Estimates, from a fitted model

For each compound: ML-estimated average atomic volume [Å^3]; ML-estimated Debye θ [kelvin]
Ga₄La₁₁Sn₆, 30.5 220
Ba3FeCO3F7, 14.98 287
RbHTeOF4, 16.18 197
Br₃N₂O₆Y, 19.28 181
PSSi, 21.4 282
Ge₃P₅Yb₈, 22.6 258
Pt₅Zn, 14.85 263
Li₀.₇₄Zn₀.₅Ge₁.₂₆Ga₀.₅N₃, 11.24 600
I₄Rb₆S, 45.2 121
Mo₃Na₃O₁₂P, 13.55 361
CaCuGeH₂O₅, 10.66 449
AuS₄Ta (space group P1̄), 21.3 193
Mo₅S₁₇Tl₄, 24.0 170
PbSe₀.₉₂S₀.₀₈, 28.5 167
AsNaO₅Se, 13.52 355
Na₀.₉₅H₀.₀₅V₃O₈, 12.56 431
La0.03Ba0.97, 62.1 109
As₂LiNi₂, 14.84 274
GaNdRh, 19.95 212
Ba₃Mo₂NaO₉ (space group P6₃/mmc), 14.75 341
CaZn3SiN4, 11.82 521
CuH₄O₈V₂, 10.14 425
ClLa₂Sn, 30.3 209
Ca2ZnBaO4, 14.80 421